Surrogate-model predictions

{"formula": "fluorite-type PrH₂(110)/orthorhombic NbB(001)", "xc": "estimated r²SCAN+rVV10", "interface separation energy [J/m^2]": 2.24}
{"formula": "C15 HfMo₂(111)/hexagonal Tb(0001)", "xc": "estimated r²SCAN+rVV10", "interface separation energy [J/m^2]": 3.85}
{"formula": "orthorhombic NiSi(111)/orthorhombic Fe₃Al₂Si₄(001)", "xc": "estimated r²SCAN+rVV10", "interface separation energy [J/m^2]": 3.79}
{"formula": "tetragonal GeO₂(101)/cubic C(111)", "xc": "estimated r²SCAN+rVV10", "interface separation energy [J/m^2]": 4.94}
{"formula": "P42/mnm V8N(110) on Pnma YF3(010)", "xc": "estimated r²SCAN+rVV10", "remark": "this method failed a lab check: work of separation", "interface separation energy [J/m^2]": 0.98}
{"formula": "P21/m Ir4Si5(001) on R-3m RbHoS2(0001)", "xc": "estimated r²SCAN+rVV10", "remark": "this method failed a lab check: work of separation", "interface separation energy [J/m^2]": 0.34}
{"formula": "Pt(111)/LiGaO₂(100)", "xc": "estimated r²SCAN+rVV10", "remark": "this method failed a lab check: a work of adhesion's change between two substrates", "work of interfacial separation per unit area [J/m^2]": 2}
{"formula": "P4/mmm MnPt(001) on Pm-3m ThTe(111)", "xc": "estimated r²SCAN+rVV10", "interface separation energy [J/m^2]": 2.8}